# Properties predicted by machine learning for possibly hypothetical materials (not simulated directly)

PdS<sub>2</sub> in P2<sub>1</sub>/c, 300 K by ML-r2SCAN+rVV10 → median phonon group velocity (heat-carrying modes) 2.92 km/s
SrGe<sub>2</sub>O<sub>5</sub> in C2/c, 300 K by ML-r2SCAN → median phonon group velocity (heat-carrying modes) 3.22 km/s
Zn3Mg(OH)6Cl2 in P-3m1, at 300 K by ML-r2SCAN+rVV10 → median phonon group velocity (heat-carrying modes) 2.73 km/s
Cu<sub>2</sub>HgGeS<sub>4</sub> in I-42m, 300 K by ML-r2SCAN+rVV10 → median phonon group velocity (heat-carrying modes) 1.89 km/s
CsMg<sub>4</sub>Sb<sub>3</sub> in P4/mmm, 300 K by ML-r2SCAN+rVV10 → median phonon group velocity (heat-carrying modes) 1.66 km/s
La<sub>5</sub>Ge<sub>2</sub>S<sub>12</sub> in C2, 300 K by ML-r2SCAN+U → median phonon group velocity (heat-carrying modes) 2.31 km/s
C17H16O3 in P21, at 300 K by ML-r2SCAN → median phonon group velocity (heat-carrying modes) 2.16 km/s
CaCsSe<sub>2</sub> in R3m, 300 K by ML-r2SCAN+rVV10 → median phonon group velocity (heat-carrying modes) 1.71 km/s